Estimates, from a fitted model

For each compound: ML-estimated static dielectric constant; ML-estimated Young's modulus [gigapascals]; ML-estimated bulk modulus [GPa]; ML-estimated thermal conductivity [W/(m K)]
H₀.₈Li₀.₂MgO₄V = 8.0 120 78 3.19
Ca₃CuO₁₄Si₄Zr = 9.8 130 110 2.60
CsNb₂O₇Sc = 31.1 110 78 1.31
TaTlMoWO8 = 42.8 150 112 2.02
Pnma DySe₆TaTi = 33.0 59 47.1 1.20
P-42₁m Ge₂S₇Sr₂Zn = 9.0 57 46.8 1.15
Ba₂Yb₀.₄Dy₀.₆NbCe₀.₀₁₈O₆.₀₄ = 35.5 190 138 2.62
Ca₀.₃Ba₁.₇SmNbO₆ = 42.6 180 137 1.89